Estimates, from a fitted model

For each compound: ML-estimated Debye temperature [kelvins]; ML-estimated atomic volume [Å³/atom]; ML-estimated Young modulus [GPa]; ML-estimated bulk modulus [GPa]; ML-estimated energy of formation [eV/atom]
BaIr2Al2 250, 20, 120, 90, -0.70
Pb$_{3}$Cr$_{2}$Si$_{3}$O$_{12}$ 430, 12.7, 139, 110, -2.38
CuSrTe$_{2}$O$_{8}$ (No. 61) 360, 13.5, 106, 80, -1.56
KAlSi 350, 26, 56, 35, -0.20
CaEr2Ge4O12 430, 13.2, 131, 130, -2.71
Si$_{2}$H$_{6}$Os 300, 11.2, 42.5, 25, -0.09
ZnSb$_{2}$ 230, 30, 63, 45, -0.12
CeCdSn 220, 27, 80, 59, -0.61